These calculated values have been blurred a little, so none is exact

approximate HSE06 run on polar orthorhombic HfO2, first-neighbour pair formed by the H interstitial and an interstitial H atom finished: 0/-2 level relative to the VBM = 4.54 eV